Machine-learning estimates, not calculations

With ML-HSE06, we obtain for one Be atom in place of a host C atom and the Sr-on-C substitution side by side in diamond a binding energy (positive if they attract) (Be_C(0) + Sr_C(+2) → Be_C–Sr_C(+2)) of 6.57 eV. With surrogate HSE06, we obtain for a Bi atom occupying a Si site paired with Pt in place of one Si atom in 4H-SiC a binding energy (positive if they attract) (between neutral defects) of 1.68 eV. Calculations on the nearest-neighbour pair of an interstitial H atom and B on the In sublattice in CuAu-type InGaAs2 (an ordered alloy) with ML-predicted HSE06 yield a binding energy in the neutral charge state of 0.58 eV. With surrogate HSE06, we obtain for a complex of Sc in place of one In atom and Sn at an In site in bixbyite In2O3 a binding energy of the pair in charge state +1 of 0.03 eV. With estimated HSE06, we obtain for a nearest-neighbor pair of sodium substituting for boron and a sodium atom occupying a boron site in hexagonal BN a neutral binding energy of 2.98 eV. With ML-predicted HSE06, we obtain for one Ge atom in place of a host Mg atom in the first coordination shell of substitutional Cl on the O site in MgO (Fm-3m) a binding energy (positive if they attract) (between neutral defects) of 1.47 eV. With ML-predicted HSE06, we obtain for the first-neighbour pair formed by the Hf-on-Al substitution and substitutional Ca on the Al site in θ-Al2O3 (C2/m) a complex binding energy, Ca_Al(0) + Hf_Al(+1) → Ca_Al–Hf_Al(+1) of 0.27 eV. Calculations on the first-neighbour pair formed by Ge on the Si sublattice and a single P atom replacing Si in β-Si3N4 (P63/m) with surrogate HSE06 yield a binding energy (attraction positive) for Ge_Si(0) + P_Si(-1) → Ge_Si–P_Si(-1) of 0.29 eV. With ML-estimated HSE06, we obtain for an Y atom occupying a Si site beside B on the Si site in diamond cubic Si (Fd-3m) an energy released by the reaction B_Si(-1) + Y_Si(-1) → B_Si–Y_Si(-2) of 0.05 eV. With surrogate HSE06, we obtain for the 1NN complex of Sn occupying one Zn site with interstitial K in crystalline InGaZnO4, with Ga and Zn ordered in rows a binding energy, neutral complex from neutral partners of -0.19 eV. Calculations on a complex of substitutional Ta on the Zr site and Ta on the Zr sublattice at nearest-neighbour separation in monoclinic ZrO2 with ML-HSE06 yield a binding energy (attraction positive) for Ta_Zr(+1) + Ta_Zr(+1) → Ta_Zr–Ta_Zr(+2) of -0.11 eV. With ML-predicted HSE06, we obtain for O substituting for As directly beside an interstitial As atom in zinc-blende BAs a pair binding energy for a Fermi level at the valence band's top of 1.28 eV. Calculations on substitutional Si on the O site immediately neighbouring As on the O sublattice in β-Ga2O3 with ML-estimated HSE06 yield a pair binding energy at total charge +7 of -1.92 eV. With ML-HSE06, we obtain for a vacancy on the Zr sublattice as a nearest neighbour of a single Li atom replacing Si in ZrSiO4 (I41/amd) a fixed-charge binding energy for Li_Si(0) + v_Zr(+1) → Li_Si–v_Zr(+1) of 2.41 eV. With estimated HSE06, we obtain for N on Ge's site next to Ni on Ge's site in diamond-cubic Ge a E_B (neutral) of 1.04 eV. With ML-estimated HSE06, we obtain for Zn on Al's site next to interstitial K in wurtzite AlN a complex binding energy with E_F at the valence band's top of 0.22 eV. With surrogate HSE06, we obtain for a defect pair of Ca-site In and the vanadium interstitial in fluorite calcium difluoride an E_bind for neutral pair from neutral constituents (isolated defects minus complex) of 1.47 eV. With surrogate HSE06, we obtain for Cd on Hf's site next to interstitial H in monoclinic HfO2 a neutral complex dissociation energy of 5.09 eV. Calculations on one Fe atom in an interstitial position as a nearest neighbour of substitutional Hf on the Ge site in rutile GeO2 (P42/mnm) with ML-estimated HSE06 yield a binding energy for Hf_Ge(0) + Fe_i(0) → Hf_Ge–Fe_i(0) of 0.3 eV. With ML-predicted HSE06, we obtain for As on O's site next to Nb on Sn's site in rutile SnO2 an energy lowering upon pairing, As_O(+3) + Nb_Sn(+1) → As_O–Nb_Sn(+4) of -0.51 eV. Calculations on the C-on-Sn substitution and Ga occupying one O site on neighbouring sites in litharge-type SnO with estimated HSE06 yield a binding energy in the neutral charge state of 2.08 eV. Calculations on the Ag_Ti-La_Sr complex in tetragonal SrTiO3 with ML-predicted HSE06 yield a binding energy of the neutral pair of 2.74 eV. With surrogate HSE06, we obtain for an interstitial Cu atom in the first coordination shell of the V_O defect in α-quartz SiO2 a binding energy (positive if they attract) (between neutral defects) of 1.78 eV. Calculations on a vacancy on the O sublattice and substitutional Hf on the Zr site side by side in HfZrO4 (Pc) (an ordered alloy) with estimated HSE06 yield a binding energy (positive if they attract) (Fermi level at mid-gap) of 0.09 eV. Calculations on a Mn dopant on a Zn site adjacent to the vanadium interstitial in sphalerite (ZnS) with surrogate HSE06 hybrid DFT yield a complex binding energy (energy cost of separating the pair) for neutral defects of 1.48 eV. With ML-estimated HSE06, we obtain for a complex of the Nb_In substitutional defect and the O-on-P substitution at nearest-neighbour separation in zinc-blende InP a Fermi-level-dependent binding energy at the conduction band's bottom of 0.67 eV. With surrogate HSE06, we obtain for Ca on Ti's site next to Cl on O's site in anatase (TiO2) a binding energy (positive if they attract) (Ca_Ti(0) + Cl_O(+3) → Ca_Ti–Cl_O(+3)) of 0.64 eV. Calculations on a vacancy left by a missing Sb atom directly beside Nb occupying one Ga site in zinc-blende GaSb (F-43m) with estimated HSE06 yield a binding energy (positive if they attract) (between neutral defects) of 0.56 eV. Calculations on an empty N lattice site in the first coordination shell of one Fe atom in an interstitial position in sinoite (Si2N2O) with ML-estimated HSE06 yield a pair binding energy (v_N(+1) + Fe_i(+1) → v_N–Fe_i(+2)) of 0.11 eV. With ML-predicted HSE06, we obtain for Y at a site normally held by Si adjacent to one Ba atom in place of a host Si atom in hafnon, HfSiO4 a binding energy of the complex formed via Ba_Si(+1) + Y_Si(0) → Ba_Si–Y_Si(+1) of 1.03 eV. With ML-predicted HSE06, we obtain for the nearest-neighbour configuration of the Ga_Mo substitutional defect and W substituting for Mo in bulk 2H-MoS2 a binding energy with pair and constituents neutral of -0.08 eV. Calculations on the nearest-neighbour pair of the Y-on-Ga substitution and an extra H atom between lattice sites in wurtzite GaN with ML-HSE06 yield a binding energy (positive if they attract) (Y_Ga(0) + H_i(-1) → Y_Ga–H_i(-1)) of 0.55 eV.